Machine-learning estimates for possibly hypothetical materials (not calculations).

With ML-r2SCAN with HSE06 band edges, we obtain for the VPd2/Si (110) contact (remark: this method failed a lab check) an E_c − E_F at the interface of 0.63 eV.

Calculations on the MoNi4/SiGe (110) contact with ML-r2SCAN with HSE06 band edges (remark: this method failed a lab check) yield an E_c − E_F at the interface of 0.71 eV.

Calculations on the CoSn2/GaAs (110) contact with ML-r2SCAN with HSE06 band edges (remark: this method failed a lab check) yield an E_c − E_F at the interface of 0.70 eV.

With ML-r2SCAN with HSE06 band edges, we obtain for the HfRu/Si (100) contact (remark: this method failed a lab check) an E_c − E_F at the interface of 0.36 eV.

With ML-r2SCAN with HSE06 band edges, we obtain for the WIr3/InGaAs2 (001) contact (remark: this method failed a lab check) an E_c − E_F at the interface of -0.01 eV.

With ML-r2SCAN with HSE06 band edges, we obtain for the Na/α-Ga2O3 (11-20) contact (remark: this method failed a lab check) an E_c − E_F at the interface of 0.38 eV.

With ML-r2SCAN with HSE06 band edges, we obtain for the LaTe/Si (111) contact (remark: this method failed a lab check) an E_c − E_F at the interface of 0.52 eV.

With ML-r2SCAN with HSE06 band edges, we obtain for V3Pt on α-Ga2O3(0001) (remark: this method failed a lab check) an E_c − E_F at the interface of 0.35 eV.

Calculations on the Ti3Cu4/CdTe (001) contact with ML-r2SCAN with HSE06 band edges (remark: this method failed a lab check) yield an E_c − E_F at the interface of 0.30 eV.

Calculations on WGe2 on AlSb(110) with ML-r2SCAN with HSE06 band edges (remark: this method failed a lab check) yield an E_c − E_F at the interface of 0.95 eV.

With ML-r2SCAN with HSE06 band edges, we obtain for Ti2Cu3 on Ge(111) (remark: this method failed a lab check) an E_c − E_F at the interface of 0.48 eV.

Calculations on Pd5In3 on InP(001) with ML-r2SCAN with HSE06 band edges (remark: this method failed a lab check) yield an E_c − E_F at the interface of 0.41 eV.

Calculations on the Rh2P/4H-SiC (0001) contact with ML-r2SCAN with HSE06 band edges (remark: this method failed a lab check) yield an E_c − E_F at the interface of 1.34 eV.

With ML-r2SCAN with HSE06 band edges, we obtain for the ZrGe2/diamond (100) contact (remark: this method failed a lab check) an E_c − E_F at the interface of 3.98 eV.

With ML-r2SCAN with HSE06 band edges, we obtain for the TaSi2/6H-SiC (000-1) contact (remark: this method failed a lab check) an E_c − E_F at the interface of 1.16 eV.

Calculations on V on AlGaN2(0001) with ML-r2SCAN with HSE06 band edges (remark: this method failed a lab check) yield an E_c − E_F at the interface of 0.91 eV.

With ML-r2SCAN with HSE06 band edges, we obtain for the Co2B/AlGaAs2 (110) contact (remark: this method failed a lab check) an E_c − E_F at the interface of 0.74 eV.

Calculations on the CoGa3/ZnO (10-10) contact with ML-r2SCAN with HSE06 band edges (remark: this method failed a lab check) yield an E_c − E_F at the interface of -0.08 eV.

With ML-r2SCAN with HSE06 band edges, we obtain for the Zr3Si2/c-BN (001) contact (remark: this method failed a lab check) an E_c − E_F at the interface of 3.09 eV.

With ML-r2SCAN with HSE06 band edges, we obtain for the PtSi/GaN (000-1) contact (remark: this method failed a lab check) an E_c − E_F at the interface of 0.70 eV.

With ML-r2SCAN with HSE06 band edges, we obtain for the C49-TiSi2/GaN (000-1) contact (remark: this method failed a lab check) an E_c − E_F at the interface of 0.67 eV.

Calculations on the TaPd3/H-terminated diamond (100) contact with ML-r2SCAN with HSE06 band edges (remark: this method failed a lab check) yield an E_c − E_F at the interface of 4.81 eV.

Calculations on the Ir2Si/AlP (001) contact with ML-r2SCAN with HSE06 band edges (remark: this method failed a lab check) yield an E_c − E_F at the interface of 0.79 eV.

Calculations on Au2Pb on AlGaN2(000-1) with ML-r2SCAN with HSE06 band edges (remark: this method failed a lab check) yield an E_c − E_F at the interface of 2.93 eV.

Calculations on PtSn on GaSb(001) with ML-r2SCAN with HSE06 band edges (remark: this method failed a lab check) yield an E_c − E_F at the interface of 0.39 eV.

With ML-r2SCAN with HSE06 band edges, we obtain for ErAs on ZnO(10-10) (remark: this method failed a lab check; 4f levels left out) an E_c − E_F at the interface of -0.15 eV.

Calculations on the ScCo/6H-SiC (0001) contact with ML-r2SCAN with HSE06 band edges (remark: this method failed a lab check) yield an E_c − E_F at the interface of 1.00 eV.

Calculations on the V3Sb/GaN (10-10) contact with ML-r2SCAN with HSE06 band edges (remark: this method failed a lab check) yield an E_c − E_F at the interface of 0.72 eV.

With ML-r2SCAN with HSE06 band edges, we obtain for the Mg3La/4H-SiC (0001) contact (remark: this method failed a lab check) an E_c − E_F at the interface of 1.09 eV.

With ML-r2SCAN with HSE06 band edges, we obtain for the RhTe2/diamond (100) contact (remark: this method failed a lab check) an E_c − E_F at the interface of 4.16 eV.

With ML-r2SCAN with HSE06 band edges, we obtain for the Be2Fe/Si (111) contact (remark: this method failed a lab check) an E_c − E_F at the interface of 0.47 eV.

With ML-r2SCAN with HSE06 band edges, we obtain for the PtTe/Ge (110) contact (remark: this method failed a lab check) an E_c − E_F at the interface of 0.69 eV.